Predictions of a model fitted to DFT for possibly hypothetical materials:

NbRh contact on Cd$_2$SeTe(110) by ML-DFT-r2SCAN → γ$_{int}$ 0.8 J/m2
WP2 on SiGe(110) by ML-DFT-r2SCAN → γ$_{int}$ 1.4 J/m2